Note: every value here is a machine-learned estimate of the named method's result; none was calculated or measured. Some random noise has been added.

For Ru on Ge's site next to interstitial Mn in diamond-cubic Ge (Fd-3m), the ML-predicted HSE pair binding energy (neutral defects, positive = bound) is 1.6 eV.
Based on ML-predicted HSE, the sequential binding energy (energy with which the preformed neutral cluster holds one further neutral interstitial) for a single Au interstitial attached to the As3V cluster in diamond-cubic Ge (Fd-3m) is estimated at 3.92 eV.
For a system consisting of a substitutional Ca impurity at the Ge site paired with a substitutional Zn impurity at the Ge site in zinc-blende Si0.5Ge0.5 (ordered alloy phase), the ML-predicted HSE binding energy (positive if they attract) (between neutral defects) is 1.0 eV.
The pair binding energy (isolated defects minus complex) for neutral defects that ML-predicted HSE assigns to the Nb_Si-B_i associate in Si is 2.3 eV.
The ML-predicted HSE result for the binding energy of the added interstitial of a single Nb interstitial added to the Al3V cluster in diamond cubic Si (Fd-3m) (remark: all defects neutral) is 2.37 eV.
Density functional theory with ML-predicted HSE puts the neutral-interstitial binding energy for a cluster of three Sn substituted next to a vacancy in diamond cubic Si with an interstitial W atom attached at about 2.16 eV.
Within the ML-predicted HSE approximation, the cumulative binding energy for the vacancy-centred SnC3V cluster in Si-I (remark: all defects neutral) takes the value 1.5 eV.
Result for H on Si's site next to Y on Si's site in zinc-blende SiGe (F-43m, an ordered alloy), ML-predicted HSE level, binding energy Eb (neutral defects, positive = bound): about 1.91 eV.
